Within ML-DD-RSH-CAM, a W_Ta center in argyrodite-type Ag7TaS6 [Pc] (remark: further charges may be stable) is found to have a (0/-) CTL above the VBM of 1.81 eV. A Va_S center in Ag2InGaS4 [I-4] was studied in ML-DD-RSH-CAM (remark: further charges may be stable), where its (0/-) CTL above the VBM equals 2.13 eV. Within ML-HSE06 hybrid DFT, an Y_Nb center in Y3NbO7 [C2221] (remark: further charges may be stable) is found to have a (0/-) CTL above the VBM of 0.70 eV. A Va_F center in CaFe2F6 [P-1] was studied in ML-HSE06 hybrid DFT (remark: further charges may be stable), where its (0/-) CTL above the VBM equals 3.14 eV. Within ML-r2SCAN with HSE06 band edges, a Li_Sr center in SrCaSi [Pnma] (remark: further charges may be stable) is found to have a (0/-) CTL above the VBM of 0.01 eV. An O_i center in MgB4O7 [Pmn21] was studied in ML-HSE06 hybrid DFT (remark: further charges may be stable), where its (0/-) CTL above the VBM equals 4.23 eV. A Va_O center in GaSbO4 [R3] was studied in ML-r2SCAN with HSE06 band edges (remark: further charges may be stable), where its (0/-) CTL above the VBM equals 3.67 eV. N on S's site in SiAg6Ge2Te4Se3S2 [P-1] was studied in ML-DD-RSH-CAM (remark: further charges may be stable), where its (0/-) CTL above the VBM equals 0.09 eV. Within ML-HSE06 hybrid DFT, a Li_Te center in Ge16Te8Se7S [P-421m] (remark: further charges may be stable) is found to have a (0/-) CTL above the VBM of 0.05 eV. An Al_Ti center in Ag2Ti4O9 [C2/m] was studied in ML-r2SCAN with HSE06 band edges (remark: further charges may be stable), where its (0/-) CTL above the VBM equals 0.77 eV. Within ML-r2SCAN with HSE06 band edges, N on O's site in MgZnO2 [Pmc21] (remark: further charges may be stable) is found to have a (0/-) CTL above the VBM of 2.46 eV. Within ML-HSE06 hybrid DFT, Li on Be's site in BeGaAsSe [R3m] (remark: further charges may be stable) is found to have a (0/-) CTL above the VBM of 0.05 eV. Within ML-HSE06 hybrid DFT, a C_N center in Ca3Ga2N4 [C2/c] (remark: further charges may be stable) is found to have a (0/-) CTL above the VBM of 1.05 eV. Se on As's site in ZnAs2 [P43212] was studied in ML-HSE06 hybrid DFT (remark: further charges may be stable), where its (0/-) CTL above the VBM equals 1.46 eV. Within ML-r2SCAN with HSE06 band edges, a F_O center in BaSr(HfO3)2 [P21/m] (remark: further charges may be stable) is found to have a (0/-) CTL above the VBM of 5.45 eV. A S_i center in KAg3S2 [Fd-3m] was studied in ML-r2SCAN with HSE06 band edges (remark: further charges may be stable), where its (0/-) CTL above the VBM equals 1.77 eV. A F_O center in GaSiO3 [P-31m] was studied in ML-HSE06 hybrid DFT (remark: further charges may be stable), where its (0/-) CTL above the VBM equals 4.41 eV. Within ML-HSE06 hybrid DFT, a N_O center in RaMgP3O2N5 [P21/c] (remark: further charges may be stable) is found to have a (0/-) CTL above the VBM of 1.00 eV. A C_Se center in CuP2Se [Pbca] was studied in ML-r2SCAN+rVV10 with HSE06 band edges (remark: further charges may be stable), where its (0/-) CTL above the VBM equals 0.65 eV. Within ML-HSE06 hybrid DFT, interstitial O in CaSi4O9 [P321] (remark: further charges may be stable) is found to have a (0/-) CTL above the VBM of 3.13 eV. A Sn_Bi center in Bi2OS2 [P4/nmm] was studied in ML-r2SCAN+rVV10 with HSE06 band edges (remark: further charges may be stable), where its (0/-) CTL above the VBM equals 0.62 eV. Within ML-HSE06 hybrid DFT, a N_O center in CaSc2O4 [Cmcm] (remark: further charges may be stable) is found to have a (0/-) CTL above the VBM of 1.87 eV. An O_i center in Zr3Ta2Tl6C2O17 [P21/c] was studied in ML-HSE06 hybrid DFT (remark: further charges may be stable), where its (0/-) CTL above the VBM equals 1.09 eV. Within ML-HSE06 hybrid DFT, a Mg_N center in Ba(N3)2 [P21/m] (remark: further charges may be stable) is found to have a (0/-) CTL above the VBM of 3.51 eV. Si on P's site in MnP3 [P-1] was studied in ML-r2SCAN with HSE06 band edges (remark: further charges may be stable), where its (0/-) CTL above the VBM equals 0.15 eV. Within ML-r2SCAN with HSE06 band edges, a K_Ba center in BaZn4Te4S [P21] (remark: further charges may be stable) is found to have a (0/-) CTL above the VBM of 0.08 eV. A Mn_Mg center in Ca2MgAs2 [Cmc21] was studied in ML-r2SCAN+rVV10 with HSE06 band edges (remark: further charges may be stable), where its (0/-) CTL above the VBM equals 1.62 eV. Within ML-DD-RSH-CAM, a N_Se center in Mg2P2Se6 [R-3] (remark: further charges may be stable) is found to have a (0/-) CTL above the VBM of 0.74 eV. A Li_Zn center in ZnCAsP [P21] was studied in ML-DD-RSH-CAM (remark: further charges may be stable), where its (0/-) CTL above the VBM equals 0.11 eV. An In_Sn center in ZrSn3O8 [Immm] was studied in ML-HSE06 hybrid DFT (remark: further charges may be stable), where its (0/-) CTL above the VBM equals 0.45 eV. Within ML-HSE06 hybrid DFT, a Va_P center in Cs2KAlP2 [Ibam] (remark: further charges may be stable) is found to have a (0/-) CTL above the VBM of 1.89 eV. Within ML-HSE06 hybrid DFT, a Te_F center in FrHF2 [I4/mcm] (remark: further charges may be stable) is found to have a (0/-) CTL above the VBM of 4.93 eV.